Approximate values from a learned model for materials that may not exist

crystal, space group, system, method, remark, result
HgBeS₂, "Pna2₁, no. 33", "H at an interstitial site (Hᵢ), growth conditions most conducive to defect formation", ML-r2SCAN with HSE06 band edges, further charges may be stable, E_form (EF at midgap) 1.3 eV
Sr₂SeS, "P4̄m2, no. 115", "F incorporated on the Se sublattice (F_Se), growth conditions most conducive to defect formation", ML-r2SCAN with HSE06 band edges, further charges may be stable, E_form (EF at midgap) -0.2 eV
Ba₃Sn₂, "P4₃2₁2, no. 96", "Ga incorporated on the Sn sublattice (Ga_Sn), growth conditions most conducive to defect formation", ML-r2SCAN with HSE06 band edges, further charges may be stable, E_form (EF at midgap) 0.7 eV
BaAgAs, "P6̄2m, no. 189", "Ag-on-Ba antisite (Ag_Ba), growth conditions most conducive to defect formation", ML-r2SCAN with HSE06 band edges, further charges may be stable, E_form (EF at midgap) 1.0 eV
NaW₂O₅(AsO₄), "P2₁2₁2₁, no. 19", "Ni at an interstitial site (Niᵢ), growth conditions most conducive to defect formation", ML-r2SCAN with HSE06 band edges, further charges may be stable, E_form (EF at midgap) -1.0 eV
SrLa₂O₄, "Fd3̄m, no. 227", "Y incorporated on the La sublattice (Y_La), growth conditions most conducive to defect formation", ML-r2SCAN with HSE06 band edges, further charges may be stable, E_form (EF at midgap) 0.2 eV
YPdSb, "F4̄3m, no. 216", "H at an interstitial site (Hᵢ), growth conditions most conducive to defect formation", ML-r2SCAN with HSE06 band edges, further charges may be stable, E_form (EF at midgap) 1.5 eV
ZnInAsSe, "R3m, no. 160", O incorporated on the As sublattice (O_As), "an ML model of the study of a defect (r2SCAN+rVV10, against HSE06's band edges)", further charges may be stable, mid-gap defect formation energy in the most favourable chemical-potential limit 1.4 eV
GdSbSi₂As₈Te₆, "P3, no. 143", H at an interstitial site (Hᵢ), "an ML model of the study of a defect (r2SCAN+rVV10, against HSE06's band edges)", further charges may be stable, mid-gap defect formation energy in the most favourable chemical-potential limit 1.3 eV
CsCO₂N₆, "P2₁/c, no. 14", "F incorporated on the O sublattice (F_O), growth conditions most conducive to defect formation", ML-r2SCAN with HSE06 band edges, further charges may be stable, E_form (EF at midgap) 1.3 eV
Sc₄TiO₈, "C2/m, no. 12", "O vacancy (V_O), growth conditions most conducive to defect formation", ML-r2SCAN with HSE06 band edges, further charges may be stable, E_form (EF at midgap) -1.4 eV
COS (carbonyl sulfide), "P2₁3, no. 198", "F incorporated on the O sublattice (F_O), growth conditions most conducive to defect formation", ML-r2SCAN with HSE06 band edges, further charges may be stable, E_form (EF at midgap) 1.6 eV
BaF₂ (barium fluoride), "Pnma, no. 62", "La incorporated on the Ba sublattice (La_Ba), growth conditions most conducive to defect formation", ML-r2SCAN with HSE06 band edges, further charges may be stable, E_form (EF at midgap) -2.4 eV
Cd₄BeS₅, "I4̄, no. 82", "P incorporated on the S sublattice (P_S), growth conditions most conducive to defect formation", ML-r2SCAN with HSE06 band edges, further charges may be stable, E_form (EF at midgap) 1.2 eV
Sr₃Zn₁₅Sb₁₄Te₃₅Se₄, "P3̄m1, no. 164", "Sb vacancy (V_Sb), growth conditions most conducive to defect formation", ML-r2SCAN+rVV10 with HSE06 band edges, further charges may be stable, E_form (EF at midgap) 0.1 eV
CdTe (cadmium telluride), "F4̄3m, no. 216", Ag at an interstitial site (Agᵢ), "an ML model of the study of a defect (r2SCAN, against HSE06's band edges)", further charges may be stable, mid-gap defect formation energy in the most favourable chemical-potential limit 0.6 eV
ErVS₄, "I4₁/a, no. 88", S self-interstitial (Sᵢ), "an ML model of the study of a defect (r2SCAN, against HSE06's band edges)", further charges may be stable, mid-gap defect formation energy in the most favourable chemical-potential limit 1.6 eV
Ra₂TiO₄, "P2₁/c, no. 14", "Ra vacancy (V_Ra), growth conditions most conducive to defect formation", ML-r2SCAN with HSE06 band edges, further charges may be stable, E_form (EF at midgap) 0.1 eV
Ca₄ZrTi₃Si₄O₂₀, "P1̄, no. 2", Li incorporated on the Ca sublattice (Li_Ca), "an ML model of the study of a defect (r2SCAN, against HSE06's band edges)", further charges may be stable, mid-gap defect formation energy in the most favourable chemical-potential limit 0.8 eV
Ag₂Ga₂Se₃S, "C2, no. 5", Ru incorporated on the Ga sublattice (Ru_Ga), "an ML model of the study of a defect (r2SCAN, against HSE06's band edges, with one trapped carrier's self-interaction removed)", further charges may be stable, mid-gap defect formation energy in the most favourable chemical-potential limit 1.9 eV
SnS2, P63mc, "Bi on S's site, in the growth that favours it most", ML-r2SCAN+rVV10 with HSE06 band edges, further charges may be stable, E_form (EF at midgap) 1.6 eV
CuMoTeO6, P21212, "Mo on Cu's site, in the growth that favours it most", ML-r2SCAN with HSE06 band edges, further charges may be stable, E_form (EF at midgap) 1.5 eV
Mg2TaN3, Cmc21, interstitial Cu, "an ML model of the study of a defect (r2SCAN, against HSE06's band edges, with one trapped carrier's self-interaction removed)", further charges may be stable, mid-gap defect formation energy in the most favourable chemical-potential limit 2.7 eV
Al₃GaSb₄, "I4̄2m, no. 121", H at an interstitial site (Hᵢ), "an ML model of the study of a defect (r2SCAN+rVV10, against HSE06's band edges)", further charges may be stable, mid-gap defect formation energy in the most favourable chemical-potential limit 1.7 eV